Estimates, from a fitted model

For each compound: ML-estimated stiffness coefficient C12 [GPa]; ML-estimated formation enthalpy [eV per atom]
Sn₁₃W₇Au₄ 95 0.04
LiNbS3 25.5 -1.17
Ir₀.₀₄Pt₀.₉₆ 240 0.05
LuGa₂Pt₂O 120 -1.44
MnGaCr₂ 70 -0.18
Tm0.95Lu0.05 31.9 -0.09
Al₀.₈Fe₀.₆₃₂Co₅.₆₈₈W₀.₈₈ 164 -0.13
Nd₀.₉₇₂Ni₀.₀₂₈ 24.3 -0.06
In₀.₁₅Sn₀.₈₅ 45.3 -0.03
Lu₂Ru₇ 165 -0.16
CsCuF₃ 22.3 -2.37
SrBr1.96Cl0.04 14.4 -2.50
Hf₂Ta₅Si 119 -0.32
Zn₃Cu₂Se₅ 51 -0.58
LiZn₂ 28.2 -0.19
EuAl₃ 22.8 -0.35
Mg₀.₉₄Li₀.₀₆ 21.4 -0.01
Ni0.96Fe0.04CO3 (R-3c) 110 -1.49
Na₇Sn₂F₁₅ 24.6 -2.91
VTi₃ErFe₆O₁₉ 138 -2.46
LaCo₂CB₂ 131 -0.44
TiCdRu 95 -0.35
SrCuAg₂SnSe₅ 33.0 -0.70
TaTe 38.4 -0.32